| compound | symmetry | theory | stiffness coefficient c$_{13}$ [GPa] |
|---|---|---|---|
| Al$_{3}$N | R$\bar{3}$m, #166 | ML-r2SCAN | 56 |
| ScMgIrPd | P4mm, #99 | ML-r2SCAN | 100 |
| Mg$_{5}$SiIn$_{6}$ | Immm, #71 | ML-r2SCAN | 38 |
| ordered AuAl$_{0.8}$Ga$_{0.2}$ | P6mm, #183 | ML-r2SCAN | 86 |
| Ca$_{8}$Ag$_{2}$Ga | P4/mbm, #127 | ML-r2SCAN | 21 |
| Nd$_{4}$Rh$_{4}$Au$_{3}$ | C2/c, #15 | ML-r2SCAN | 87 |
| La$_{2}$GaSi | Amm2, #38 | ML-r2SCAN | 30 |
| MnCo$_{2}$O$_{5}$ | Pbca, #61 | ML-r2SCAN | 144 |
| NiCo(TiO$_{3}$)$_{2}$ | C2, #5 | ML-r2SCAN+U | 133 |
| La$_{3}$PdZn | C2/m, #12 | ML-r2SCAN | 31 |
| Cr$_{2}$AlSb | Cmcm, #63 | ML-r2SCAN | 39 |
| GaTaO$_{4}$ | P2/c, #13 | ML-r2SCAN | 168 |
| CoSi$_{2}$Ni$_{2}$Rh$_{5}$ | Pnma, #62 | ML-r2SCAN | 178 |
| YMo$_{2}$Si$_{2}$Ir | P4/mmm, #123 | ML-r2SCAN | 125 |
| Hg$_{2}$CdO$_{2}$(SeO$_{4}$) | P$\bar{1}$, #2 | ML-r2SCAN | 44 |
| La9Y3Sn3BiC4 | Pnma | ML-r2SCAN | 35 |